Estimates for ideal, clean interfaces

We ran ML-predicted r2SCAN+rVV10 on the Fm-3m NdTe (100)/Fm-3m YP (100) interface and found that its interfacial work of separation is 0.8 J m⁻².
We ran ML-predicted r2SCAN+rVV10 on Fm-3m ThGe(100) on F-43m CuI(100) (remark: this method failed a lab check: work of separation) and found that its interfacial work of separation is 1.07 J m⁻².
When Fm-3m HoTe(100) on P-6m2 MoP(10-10) is calculated with ML-predicted r2SCAN+rVV10, the interfacial work of separation is 1.67 J m⁻².
When the P6/mmm ThIr5 (11-21)/I4/mmm WSi2 (110) interface is calculated with ML-predicted r2SCAN+rVV10, the interfacial work of separation is 4.5 J m⁻².